PtHf₂S₅ (space group #2) was studied in ML-r2SCAN and r2SCAN+rVV10, where its electronic part of the relative permittivity (εel) equals 9.2.
Na₄H₈PdPt (space group #139) was studied in ML-r2SCAN, where its shear modulus G equals 16.5 GPa.
Rb2TlPu2O7 (space group I4/mmm) was studied in ML-r2SCAN, where its ΔHf equals -2.44 eV per atom.
Within ML-r2SCAN, a crystalline Ti₃Au gate electrode on amorphous ZrO₂ (remark: a learned potential made the glass) is found to have an unrelaxed work of separation of 4.29 J/m2.
Within ML-TASK, CaMgAl₄C₄ (space group #10) is found to have an estimated E_gap of 2.07 eV.
Within ML-r2SCAN+rVV10 with HSE06 band edges, the AuSn(101̄1) [P6₃/mmc]/Ba₂HfS₄(001) [I4/mmm] interface (remark: this method failed a lab check) is found to have a Schottky barrier to the conduction band of -0.19 eV.
a crystalline TaHf gate electrode on amorphous ZrO₂ was studied in ML-r2SCAN (remark: a learned potential made the glass), where its unrelaxed work of separation equals 4.25 J/m2.
SrFeSi₂O₆ (space group #14) was studied in ML-r2SCAN+U, where its estimated E_gap equals 3.21 eV.
Zn₃Mo₂O₉(001) [P2₁/m] on MoS₂(0001) [R3m] was studied in ML-r2SCAN+rVV10 (remark: this method failed a lab check), where its ideal work of separation equals 0.33 J/m2.
Within ML-r2SCAN with HSE06 band edges, europium on the lanthanum site in high-temperature La₂WO₆ (growth conditions most conducive to defect formation) (remark: further charges may be stable) is found to have a ΔHf (EF = E_VBM + Eg/2) of 0.03 eV.
The boron self-interstitial in KSiB₃ (space group #166) was studied in ML-HSE06 (remark: further charges may be stable), where its transition level ε(0/-) measured from the VBM equals 1.90 eV.
The (011) surface of Mo3NiC (space group Cmcm) was studied in an ML model of the study of adsorption in HSE06+D4 (starting from r2SCAN's structures), where its adsorption energy ΔE_H calculated with HSE06+D4 equals -1.15 eV.
Within ML-r2SCAN+rVV10 with HSE06 band edges, the Al(111) [Fm3̄m]/Cu₂ZnSnSe₄(100) [I4̄] interface (remark: this method failed a lab check) is found to have a Schottky barrier to the conduction band of 0.14 eV.
Rh₁₅Ba₈Sn₅ (space group #166) was studied in ML-r2SCAN, where its shear modulus G equals 30.7 GPa.
Within ML-r2SCAN with HSE06's shift, a-Si₀.₈₇Sr₀.₁₃O₁.₅₇₈N₀.₁₉₅ (remark: a learned potential made the glass; this method failed a lab check) is found to have an estimated Tauc bandgap Eg of 6.06 eV.
Within ML-r2SCAN+rVV10, Ca₅GeSe₆ (space group #12) is found to have a ΔHf of -1.96 eV per atom.